# Output of a DFT surrogate for possibly hypothetical materials (not simulated directly)

With ML-r2SCAN+rVV10, we obtain for Bi and Na on each other's sites in Na5Sn2Bi in P4/mmm (charge: 0) an antisite pair formation energy (nearby sites) of 1.48 eV.
Calculations on Zn/N site exchange in N₂Co₅ZnB₂ in P4/mbm (charge: 0) with ML-r²SCAN yield an antisite pair formation energy (nearby sites) of 3.68 eV.
With ML-r²SCAN, we obtain for Ga/Sn site exchange in Sn₇Ga₃ in Im3̄m (charge: 0) an antisite pair formation energy (nearby sites) of 0.13 eV.
With ML-r2SCAN+rVV10, we obtain for As/Te site exchange in As₂Te₂Se in R3̄m (charge: 0) an antisite pair formation energy (nearby sites) of 0.68 eV.